Properties predicted by machine learning (not first-principles results):

strontium rhodium iridium silicide Sr2RhIr3Si4 (space group P-4m2) by ML-r²SCAN → intraband plasma frequency 3.96 eV